Surrogate-model predictions for known or invented materials (not first-principles results)

formula  space group  functional  formation energy [eV/atom]
YAl3GeBi2O13  P-421m  ML-r²SCAN  -2.3